Neural-network predictions for possibly hypothetical materials (not calculations):

When ferroelectric orthorhombic hafnium oxide (100)/rhombohedral thorium(IV) nitride (0001) is calculated with ML-r2SCAN+rVV10 with HSE06 band edges, the conduction offset (film less substrate) is 1.1 eV.
We ran ML-r2SCAN+rVV10 with HSE06 band edges on B1 magnesium oxide (100)/chalcopyrite silver aluminum telluride (110) and found that its conduction offset (film less substrate) is 2.4 eV.
When t-ZrO₂(001)/hexagonal tungsten diselenide (0001) is calculated with ML-r2SCAN+rVV10 with HSE06 band edges, the conduction offset (film less substrate) is 0.6 eV.
We ran ML-r2SCAN+rVV10 with HSE06 band edges on cubic strontium oxide (100)/orthorhombic MgTe₂O₅(110) and found that its conduction offset (film less substrate) is 1.4 eV.
We ran ML-r2SCAN+rVV10 with HSE06 band edges on P-3m1 Pr2O2S(0001) on P63/mmc MoTe2(0001), fit 2 (remark: 4f levels left out) and found that its conduction offset (film less substrate) is 2.1 eV.
We ran ML-r2SCAN+rVV10 with HSE06 band edges on zircon-type zirconium silicate (100)/B3 aluminum antimonide (110) and found that its conduction offset (film less substrate) is 0.4 eV.
We ran ML-r2SCAN+rVV10 with HSE06 band edges on half-Heusler YNiSb(100)/rhombohedral KPrTe₂(101̄1) (remark: 4f levels left out) and found that its conduction offset (film less substrate) is 0.2 eV.
We ran ML-r2SCAN+rVV10 with HSE06 band edges on Pnma Sr3GeO(100) on F-43m GaAs(100) and found that its conduction offset (film less substrate) is -0.2 eV.
We ran ML-r2SCAN+rVV10 with HSE06 band edges on orthorhombic thallium fluoride (001)/orthorhombic disilicon dinitride oxide (010), lattice match 4 and found that its conduction offset (film less substrate) is -3.3 eV.
We ran ML-r2SCAN+rVV10 with HSE06 band edges on cubic cadmium selenide (110)/tetragonal strontium disulfide (112) and found that its conduction offset (film less substrate) is -1.6 eV.
When cubic cadmium sulfide (110)/orthorhombic LiC(101) is calculated with ML-r2SCAN+rVV10 with HSE06 band edges, the conduction offset (film less substrate) is -1.3 eV.
We ran ML-r2SCAN+rVV10 with HSE06 band edges on triclinic Nb₂Se₉(010)/cubic zinc gallate (100) and found that its conduction offset (film less substrate) is 0.0 eV.
We ran ML-r2SCAN+rVV10 with HSE06 band edges on P4/nmm LaOF(101) on P63/mmc WS2(0001) and found that its conduction offset (film less substrate) is 3.8 eV.
We ran ML-r2SCAN+rVV10 with HSE06 band edges on trigonal Li₂CeN₂(0001)/trigonal tellurium(101̄0) and found that its conduction offset (film less substrate) is 1.6 eV.
When Fm-3m CaSe(100) on F-43m InP(110) is calculated with ML-r2SCAN+rVV10 with HSE06 band edges, the conduction offset (film less substrate) is 1.0 eV.
When P-3m1 CaMg2N2(0001) on P4/nmm BaHBr(001) is calculated with ML-r2SCAN+rVV10 with HSE06 band edges, the conduction offset (film less substrate) is 1.9 eV.
When I-42d MgSiAs2(001) on P41212 TeO2(110), fit 2 is calculated with ML-r2SCAN+rVV10 with HSE06 band edges, the conduction offset (film less substrate) is -0.6 eV.
We ran ML-r2SCAN+rVV10 with HSE06 band edges on tetragonal lanthanum oxychloride (001)/cubic cesium lead bromide (110), lattice match 2 and found that its conduction offset (film less substrate) is 2.3 eV.
When monoclinic yttrium oxyorthogermanate (101̄)/hexagonal copper(I) iodide (101̄0) is calculated with ML-r2SCAN+rVV10 with HSE06 band edges, the conduction offset (film less substrate) is 0.2 eV.
When Fm-3m CaSe(100) on I-42d CuInS2(110) is calculated with ML-r2SCAN+rVV10 with HSE06 band edges, the conduction offset (film less substrate) is 1.2 eV.
When tetragonal strontium orthotitanate (001)/cubic potassium chloride (100) is calculated with ML-r2SCAN+rVV10 with HSE06 band edges, the conduction offset (film less substrate) is -1.1 eV.
When Fm-3m SrS(100) on R-3m RbErS2(10-11), fit 2 is calculated with ML-r2SCAN+rVV10 with HSE06 band edges (remark: 4f levels left out), the conduction offset (film less substrate) is 0.7 eV.
When Pnma Na2S5(110) on Fd-3m MgAl2O4(110), fit 2 is calculated with ML-r2SCAN+rVV10 with HSE06 band edges, the conduction offset (film less substrate) is -2.3 eV.
When tetragonal AgLaOS(001)/rhombohedral alumina(0001) is calculated with ML-r2SCAN+rVV10 with HSE06 band edges, the conduction offset (film less substrate) is -3.7 eV.
We ran ML-r2SCAN+rVV10 with HSE06 band edges on P-31m CdAs2O6(10-10) on R-3m GaGeTe(0001) and found that its conduction offset (film less substrate) is -0.9 eV.
When tetragonal lanthanum oxytelluride (101)/orthorhombic Si₂CN₄(100) is calculated with ML-r2SCAN+rVV10 with HSE06 band edges, the conduction offset (film less substrate) is -1.2 eV.
When Pm-3m SrTiO3(100) on P63/mmc MoTe2(0001) is calculated with ML-r2SCAN+rVV10 with HSE06 band edges, the conduction offset (film less substrate) is 0.6 eV.
When trigonal silicon nitride (101̄0)/cubic carbon(111) is calculated with ML-r2SCAN+rVV10 with HSE06 band edges, the conduction offset (film less substrate) is 0.5 eV.
When R-3 ZnPdF6(01-12) on R3c BiAlO3(11-20) is calculated with ML-r2SCAN+rVV10 with HSE06 band edges, the conduction offset (film less substrate) is -2.0 eV.
We ran ML-r2SCAN+rVV10 with HSE06 band edges on cubic rubidium chloride (100)/tetragonal copper gallium diselenide (101) and found that its conduction offset (film less substrate) is 2.5 eV.
When hexagonal magnesium telluride (101̄0)/tetragonal barium titanate (110) is calculated with ML-r2SCAN+rVV10 with HSE06 band edges, the conduction offset (film less substrate) is 2.3 eV.
We ran ML-r2SCAN+rVV10 with HSE06 band edges on A-Nd₂O₃(0001)/cuprite cuprous oxide (110) (remark: 4f levels left out) and found that its conduction offset (film less substrate) is 1.3 eV.